Estimated by a model fitted to DFT

a Bi₂Te₃(0001)/Ba₂Bi₂O₅(10-1) junction was studied in surrogate r2SCAN+rVV10, where its work per unit area to separate the interface into two free surfaces equals 0.28 J/m^2.
Within surrogate r2SCAN+rVV10, a CoSn₂(110)/TiIr₃(100) junction is found to have a work per unit area to separate the interface into two free surfaces of 3.43 J/m^2.